Machine-learned estimates follow: all values approximate what the named method would give, and none is a calculation or measurement. Some random noise has been added.

For a system consisting of one Se atom in place of a host Si atom at the HfH2 (relaxed from COD 2310961)/Si(001) interface (remark: an idealized interface), the ML-r2SCAN segregation energy (final minus initial energy as the dopant leaves the semiconductor interior for the best interface site) is -2.0 eV.
System: the Cr_i defect paired with a single C atom replacing Se at nearest-neighbour distance in zinc-blende ZnSe; functional: ML-HSE06; defect-pair binding energy (all species neutral, positive for attraction): about 4.6 eV.
When CeO2 with one Cu atom in an interstitial position sitting right next to B occupying one Ce site (remark: all defects neutral) is treated with ML-HSE06, the defect-pair binding energy is 3.0 eV.
For the relaxed work of separation for a layer of Mg(0001) on a substrate of bixbyite-type Sc2O3(110) with Zr at a dose of 2.2e14 cm^-2 sandwiched between them (remark: this method failed a lab check: a work of adhesion's change between two substrates), the ML-r2SCAN+rVV10 value is 1.1 J/m2.
The ML-HSE06 total association energy (energy released when the vacancy and all dopants come together, all species neutral) for a vacancy with three Si and one Se on neighbouring lattice sites in Ge is 2.2 eV.
For the As_Si substitutional defect at the plane of contact between IrO2 and Si(111) (remark: an idealized interface), ML-r2SCAN gives the solute segregation energy (energy with the dopant at its preferred interface site less that with it in the semiconductor) as -1.2 eV.
Modelling Au(001) on CrB-type VB(111) with 5.7 Cl atoms per square nanometre between them (remark: not checked against measurements) with ML-r2SCAN, one finds that the work of separation after relaxation is about 0.37 J/m².
